Learned estimates of DFT results for real and hypothetical materials (not first-principles results):

Calculations on Ca2RhO4 in I4/mmm with ML-DFT-r2SCAN yield a bulk elastic modulus of 154 GPa.